Machine-learning estimates for possibly hypothetical materials (not first-principles results):

ML-r2SCAN gives a Sn3HfO8(11-1) slab [No. 3] an ionization potential (IP) of 7.32 eV.
ML-r2SCAN+rVV10 predicts that a rhombohedral B6As(10-11)/B2 HoHg(111) stack, fit 4 (remark: this method failed a lab check) has a work of separation of 2.94 J/m^2.
ML-r2SCAN+rVV10 gives a cubic NaCl(100)/SiO2(100) (P41212) stack (remark: this method failed a lab check) a work of separation of 1.16 J/m^2.
ML-LDA gives LiK2Si4As5Te2 [No. 36] a modulus of elasticity in shear of 16.7 GPa.